Estimates for ideal, clean interfaces

Calculations on tetragonal Ba2ZnN2 (101) covered by fcc Pt (110) with ML-estimated r²SCAN+rVV10 (remark: this method failed a lab check: work of separation) yield a work of separation of 2.09 J/m². With ML-estimated r²SCAN+rVV10, we obtain for trigonal SrZn2As2 (10-11) covered by tetragonal Fe2B (101) (remark: this method failed a lab check: work of separation) a work of separation of 1.6 J/m². Calculations on Nb (110)/Ga2O3 (010) (β-gallia structure) with ML-estimated r²SCAN+rVV10 (remark: this method failed a lab check: a work of adhesion's change between two substrates) yield a work of separation of 3.37 J/m². Calculations on P4/nmm LaSF(001) on P4/nmm WO3(001) with ML-estimated r²SCAN+rVV10 yield a work of separation of 0.28 J/m².